Surrogate-model predictions

surrogate r2SCAN+rVV10 predicts that Pmmn Cu₃Al(001) on top of I4/mmm Tb₂O₂Te(101) (remark: this method failed a lab check: work of separation) has a work of separation (WoS) of 1.24 J m-2.
surrogate r2SCAN+rVV10 gives P6₃/mmc ScTe(101̄0) on top of Pnnm InS(010) (remark: this method failed a lab check: work of separation) a work of separation (WoS) of 0.96 J m-2.
surrogate r2SCAN+rVV10 predicts that Pnma Ni3B(001) on Fm-3m HfN(100) has a work of separation (WoS) of 3.29 J m-2.
surrogate r2SCAN+rVV10 gives P6̄m2 ZrTe(101̄1) on top of R3̄m As(0001) a work of separation (WoS) of 1.44 J m-2.
surrogate r2SCAN+rVV10 predicts that Fm3̄m Al(111) on top of R3̄m RbSmS₂(112̄0) (remark: this method failed a lab check: work of separation) has a work of separation (WoS) of 0.84 J m-2.
surrogate r2SCAN+rVV10 predicts that Pm3̄m TbMg(111) on top of Pm3̄m VIr₃(110) has a work of separation (WoS) of 4.19 J m-2.
surrogate r2SCAN+rVV10 predicts that Sc(0001) on BaF2(110) (fluorite structure) (remark: this method failed a lab check: a work of adhesion's change between two substrates) has an interfacial cleavage energy of 0.87 J m-2.
surrogate r2SCAN+rVV10 gives P-62m TaN(10-10) on Cmcm CrB(021) a work of separation (WoS) of 5.32 J m-2.
surrogate r2SCAN+rVV10 predicts that I4/m Hf5Te4(110) on P-3m1 Sb2Te(0001) has a work of separation (WoS) of 0.58 J m-2.
surrogate r2SCAN+rVV10 gives Cd(0001) on MgB2(10−11) (aluminium diboride structure) (remark: this method has passed no lab check, and failed one on pairs that react) an interfacial cleavage energy of 1.22 J m-2.
surrogate r2SCAN+rVV10 predicts that P6̄m2 WC(112̄0) on top of Cmcm Hf₃AlN(001) has a work of separation (WoS) of 4.23 J m-2.
surrogate r2SCAN+rVV10 gives Pm3̄m LaZn(110) on top of I4/m Ti₅Te₄(100) a work of separation (WoS) of 1.03 J m-2.
surrogate r2SCAN+rVV10 gives R32 Ni3S2(01-12) on Pnma PtSi(011) a work of separation (WoS) of 2.54 J m-2.
surrogate r2SCAN+rVV10 predicts that P4/nmm PrOI(001) on top of P3̄m1 SrZn₂P₂(101̄1) has a work of separation (WoS) of 0.25 J m-2.
surrogate r2SCAN+rVV10 gives Pm3̄m YZn(110) on top of Pm3̄m ScPd₃(110) a work of separation (WoS) of 3.71 J m-2.
surrogate r2SCAN+rVV10 gives P6₃/mmc Mo₂GaC(0001) on top of I4₁md NbAs(001) a work of separation (WoS) of 5.06 J m-2.
surrogate r2SCAN+rVV10 predicts that Pm3̄m NdZn(100) on top of I4̄2d SiO₂(001) (remark: this method failed a lab check: work of separation) has a work of separation (WoS) of 2.67 J m-2.
surrogate r2SCAN+rVV10 predicts that P63/mmc PdTe(10-11) on Cmcm HfTe5(010) has a work of separation (WoS) of 0.55 J m-2.
surrogate r2SCAN+rVV10 predicts that the CuAu(101)/WSi₂(001) (molybdenum disilicide type) interface (remark: this method has passed no lab check, and failed one on pairs that react) has an interfacial cleavage energy of 2.78 J m-2.
surrogate r2SCAN+rVV10 predicts that Nb(110) on W2B(101) (CuAl2 structure) (remark: this method has passed no lab check, and failed one on pairs that react) has an interfacial cleavage energy of 5.41 J m-2.
surrogate r2SCAN+rVV10 gives P3̄m1 Ni₂In₃(101̄0) on top of P6₃/mmc AlTi₄N₃(0001) a work of separation (WoS) of 4.04 J m-2.
surrogate r2SCAN+rVV10 predicts that P6̄m2 WC(101̄0) on top of P4/mmm CuAu(101) has a work of separation (WoS) of 2.91 J m-2.
surrogate r2SCAN+rVV10 predicts that Pnma Ni2Si(101) on P63/mmc Tb(10-10) has a work of separation (WoS) of 3.64 J m-2.
surrogate r2SCAN+rVV10 gives the Pt(001)/TaN-terminated Ta₂N(112̄1) (ε-Fe2N type) interface (remark: this method has passed no lab check, and failed one on pairs that react) an interfacial cleavage energy of 5.37 J m-2.
surrogate r2SCAN+rVV10 gives Pm3̄m YPt₃(100) on top of P6̄m2 WC(112̄0) a work of separation (WoS) of 4.44 J m-2.
surrogate r2SCAN+rVV10 predicts that P63/mcm Ti5Si3(10-10) on I4/mmm ZrH2(101) has a work of separation (WoS) of 3.09 J m-2.
surrogate r2SCAN+rVV10 gives Pnma Co2Si(001) on P42/mnm MoO2(001) a work of separation (WoS) of 2.39 J m-2.
surrogate r2SCAN+rVV10 predicts that P6₃/mmc Re(101̄0) on top of P6₃/mcm Zr₅Al₃C(101̄1) has a work of separation (WoS) of 4.57 J m-2.
surrogate r2SCAN+rVV10 predicts that Fm-3m TbAs(100) on Fm-3m Fe3Al(100) has a work of separation (WoS) of 3.08 J m-2.
surrogate r2SCAN+rVV10 gives P2₁/c Pd₇Se₂(100) on top of P4/mmm CoPt(101) a work of separation (WoS) of 2.67 J m-2.
surrogate r2SCAN+rVV10 predicts that Fm-3m Pt(100) on Pbam Pb3O4(100) (remark: this method failed a lab check: work of separation) has a work of separation (WoS) of 1.5 J m-2.
surrogate r2SCAN+rVV10 predicts that Cmc2₁ Zn₂PN₃(100) on top of P6₃/mmc CuAlO₂(112̄0) has a work of separation (WoS) of 1.73 J m-2.